Output of a DFT surrogate (not first-principles results)

| Crystal | Symmetry | Case | Theory | Remark | Result |
|---|---|---|---|---|---|
| CuPd(110)/ZrC(110) (rock salt type) interface | - | - | ML-r2SCAN+rVV10 | this method failed a lab check | ideal work of separation 3.80 J m-2 |
| HoCoSi | Pnma, orthorhombic | Ho–Co antisite pair, charge: 0 | ML-r2SCAN | - | energy cost of swapping two nearby atoms 3.42 eV |